Approximate values from a learned model:

When amorphous Ta64Si24Zr12 oxide is calculated with ML-r2SCAN+rVV10 (remark: a learned potential made the glass), the modulus of elasticity is 85 GPa. We ran ML-r2SCAN+rVV10 on cubic CaF2(111) grown on tetragonal Sr4As2O(001) (remark: this method failed a lab check) and found that its interface separation energy is 0.48 J/m². When an interstitial H atom (H_i) in Cu2CdSiTe4 (I-42m) is calculated with an ML model of the study of a defect (r2SCAN, against HSE06's band edges) (remark: further charges may be stable), the energy of formation of the defect with the Fermi energy at the gap centre, in the growth limit that favours it is 1.64 eV. We ran ML-r2SCANh on Ba2SrSe4S2O18 (C2/c) (remark: without LO-TO splitting) and found that its ω_max(Γ) is 1176 cm^-1. We ran ML-r2SCAN meta-GGA on amorphous Ta43Nb27Al18Hf12 oxide (remark: a learned potential made the glass) and found that its total dielectric constant (electronic + ionic) is 16.6. We ran ML-r2SCAN meta-GGA on GeRhCu3 (P21/m) and found that its heat of formation is -0.10 eV/atom. We ran ML-r2SCAN meta-GGA on largely disordered Cd in contact with a-Al2O3 (remark: a learned potential made the glass) and found that its unrelaxed work of separation is 0.56 J/m². We ran ML-r2SCAN meta-GGA on V2Fe3Au3 (I41/a) and found that its incompressibility is 144 GPa.